According to ML-r²SCAN+rVV10, Pd2Si(0001) covered by Nb(110) (remark: this method failed a lab check) has a work of separation of 3.68 J/m².